Estimates from a network trained on simulations (not first-principles results):

Cd6LaPd5Rh10Sn2 in I4/mmm by ML-r2SCAN → R at λ = 650 nm 59.3 %